Calculated results with some random noise added

{"formula": "2H-WSe2", "case": "P on Se's site next to Ta on W's site", "xc": "approximate HSE06", "charge-conserving binding energy for P_Se(0) + Ta_W(-1) + h⁺ → P_Se–Ta_W(0) [eV]": -0.23}
{"formula": "C", "sg": "Fd-3m", "case": "Mg on C's site next to interstitial C", "xc": "approximate HSE06", "ε(-1/-2) − E_V [eV]": 4.88}
{"formula": "α-quartz SiO2", "case": "Hf on interstitial sites in the +2 charge state", "xc": "approximate HSE06", "remark": "The lowest form's or the saddle's largest moves, in the smaller cell and then in HSE06, add up to over 0.8 Å, so HSE06's value is less sure; At the highest saddle the closed shell isn't the lowest electronic state", "migration barrier (along [0 0 1]) [eV]": 1.74}
{"formula": "α-Al2O3", "case": "Hf on Al's site next to a vacancy of O", "xc": "approximate HSE06", "thermodynamic +3/+2 level above the valence band [eV]": 2.63}
{"formula": "monoclinic HfO2", "case": "Cu at an interstitial site immediately neighbouring the Al-on-Hf substitution", "xc": "approximate HSE06", "transition level below conduction band (+3/+2) [eV]": 5.51}
{"formula": "wurtzite GaN", "sg": "P63mc", "case": "first-neighbour pair formed by one O atom in place of a host N atom and the As_N substitutional defect", "xc": "approximate HSE06", "binding energy with pair and constituents neutral [eV]": -0.29}
{"formula": "cubic Y2O3", "sg": "Ia-3", "case": "complex of a Ge_Y substitution and a Si_Y substitution", "xc": "approximate HSE06", "neutral-state association energy [eV]": 2.64}
{"formula": "monoclinic ZrO2", "case": "Nb atom occupying a Zr site", "xc": "approximate HSE06", "E_C − ε(0/-1) [eV]": 0.42}